1. Si7Ge4Se23 (No. 122): ML-DD-r²SCANH with spin-orbit coupling smallest vertical gap relative to the band gap Eg, both from DD-r2SCANH 0.03 eV